Output of a DFT surrogate for known or invented materials (not calculations)

formula  space group  system  method  remark  result
Cu<sub>2</sub>SiSn  R-3m, #166  -  ML-r2SCAN  -  bulk modulus 100 GPa
La<sub>0.5</sub>Bi<sub>0.5</sub>Al<sub>0.75</sub>Sc<sub>0.25</sub>O<sub>3</sub>–KTa<sub>0.5</sub>Nb<sub>0.5</sub>O<sub>3</sub> heterointerface on LaScO<sub>3</sub>(001)  -  -  an ML model of a dielectric-dependent hybrid + spin-orbit coupling  this method failed a lab check  electron barrier from the first layer into the second -1.12 eV
Zr<sub>3</sub>Au deposited on 3C-SiC(100)  -  -  ML-r²SCAN with HSE06 band edges  this method failed a lab check  electron barrier 0.30 eV
antimony oxysulfide (Sb<sub>2</sub>OS<sub>2</sub>)  P-1, #2  F<sub>i</sub>, in the growth that favours it most  ML-r²SCAN+rVV10 with HSE06 band edges  further charges may be stable  formation energy with Fermi level in mid gap 0.70 eV
Au<sub>2</sub>Ga deposited on BP(110)  -  -  ML-r²SCAN with HSE06 band edges  this method failed a lab check  electron barrier 1.37 eV
In5Ga3  I4/mcm  (112) surface  ML-r2SCAN  -  work function 4.02 eV
HfLiNaS<sub>2</sub>Se  P-1, #2  -  ML-r²SCANh  -  electronic permittivity 5.58
CCa<sub>3</sub>Mg<sub>3</sub>O<sub>12</sub>Si<sub>2</sub>  Pmn2<sub>1</sub>, #31  -  ML-r²SCAN0  -  electronic permittivity 2.62
amorphous Si74Al26 oxynitride with 63% N  -  -  ML-r²SCAN with HSE06's shift  a learned potential made the glass; this method failed a lab check  predicted Tauc gap 4.97 eV
amorphous Ta91Si9 oxide  -  -  ML-r²SCAN+rVV10  a learned potential made the glass  Young's modulus 89 GPa
Ba<sub>10</sub>O<sub>11</sub>Ru  Immm, #71  Vac<sub>O</sub><sup>0</sup>, O-rich  ML-r2SCAN  -  formation energy 5.06 eV
Ba0.5Sr0.5TiO3/CaSn0.5Ge0.5O3 on KTa0.75Nb0.25O3(001)  -  -  an ML model of a dielectric-dependent hybrid + spin-orbit coupling  this method failed a lab check  electron barrier from the first layer into the second 0.23 eV
amorphous In<sub>24.7</sub>Hf<sub>7.5</sub>Sn<sub>5.2</sub>O<sub>62.5</sub>  -  -  ML-r2SCAN  a learned potential made the glass  static dielectric constant 16.8
RaMg5Bi4  P-3m1  Pb on Bi's site  ML-r²SCAN+rVV10 with HSE06 band edges  further charges may be stable  transition level above valence band (0/-1) 0.00 eV
Bi<sub>2</sub>OS<sub>2</sub>(001)/NaRhO<sub>2</sub>(10-14) heterostructure  -  -  ML-r²SCAN+rVV10 with HSE06 band edges  -  valence offset (film less substrate) -0.09 eV
CPdSr  R-3m, #166  (0001) face  ML-r²SCAN+rVV10  -  work function 2.73 eV
Sb  R-3m  dilute Sn solute  ML-r²SCAN+rVV10  -  heat of solution from its element 0.05 eV
BaMgP<sub>2</sub>Zn  P3m1, #156  In<sub>Zn</sub>  ML-HSE06  further charges may be stable  transition level above valence band (+1/0) 1.35 eV
amorphous Sr66Si30Ta4 oxide  -  -  an ML model of a learned potential  -  density 4.18 g/cm³
Fe2Al  Fd-3m  (211) surface  ML-r2SCAN  -  work function 4.27 eV
AgSb4F13  I-4  (100) surface, from the bulk band edges  ML-HSE06  -  ionization energy 7.88 eV
amorphous S27Si11Ge4Te31Se27  -  -  ML-r²SCAN+D3  a learned potential made the glass  formation energy -0.18 eV/atom
Fe deposited on O-terminated diamond(100)  -  -  ML-r2SCAN  -  interface energy 0.29 J/m²
Bi<sub>3</sub>Ce<sub>2</sub>MnNa<sub>3</sub>Se<sub>10</sub>  P-4m2, #115  Vac<sub>Na</sub>, in the growth that favours it most  ML-r²SCAN+rVV10 with HSE06 band edges  further charges may be stable  formation energy with Fermi level in mid gap 0.19 eV